(Nb,Lu)Ox-inserted amorphous SiO2/HfO2 (inserted cations: 75% Nb, 25% Lu); ML-r2SCAN meta-GGA (remark: a learned potential made the glass; this method failed a lab check; the HfO2 is largely crystalline); Vt shift: -0.095 V
(U,Y)Ox-inserted amorphous SiO2/HfO2 (inserted cations: 50% U, 50% Y); ML-r2SCAN meta-GGA (remark: a learned potential made the glass; this method failed a lab check; the HfO2 is largely crystalline); Vt shift: -0.212 V
amorphous SiO2/HfO2 with a dipole layer of Y oxide (3.6×10¹⁴ cations/cm²); ML-r2SCAN meta-GGA (remark: a learned potential made the glass; this method failed a lab check; the HfO2 is largely crystalline); Vt shift: -0.389 V
(Rb,Zr)Ox-inserted amorphous SiO2/HfO2 (inserted cations: 50% Rb, 50% Zr); ML-r2SCAN meta-GGA (remark: a learned potential made the glass; this method failed a lab check; the HfO2 is largely crystalline); Vt shift: -1.154 V
(Eu,Ho)Ox-inserted amorphous SiO2/HfO2 (inserted cations: 50% Eu, 50% Ho); ML-r2SCAN meta-GGA (remark: a learned potential made the glass; this method failed a lab check; the HfO2 is largely crystalline); Vt shift: -0.395 V
(Ag,Sr)Ox-inserted amorphous SiO2/HfO2 (inserted cations: 50% Ag, 50% Sr); ML-r2SCAN meta-GGA (remark: a learned potential made the glass; this method failed a lab check; the HfO2 is largely crystalline); Vt shift: -1.169 V
amorphous SiO2/HfO2 with an oxide layer of 50% Tb and 50% Tm, at 3.6×10¹⁴ cations/cm²; ML-r2SCAN meta-GGA (remark: a learned potential made the glass; this method failed a lab check; the HfO2 is largely crystalline); Vt shift: -0.329 V
amorphous SiO2/HfO2 with an oxide layer of 75% Sn and 25% Nd; ML-r2SCAN meta-GGA (remark: a learned potential made the glass; this method failed a lab check; the HfO2 is largely crystalline); Vt shift: -0.168 V